Estimated by a model fitted to DFT

{"formula": "I-42m Cu2CdSnTe4(001) on P42/mnm TiO2(110)", "xc": "ML-r2SCAN+rVV10", "ideal work of separation [J/m2]": 0.38}
{"formula": "Sr3SnO(110)/Sr2B2O5(101) stack", "xc": "ML-r2SCAN+rVV10", "remark": "this method failed a lab check: work of separation", "ideal work of separation [J/m2]": 1.37}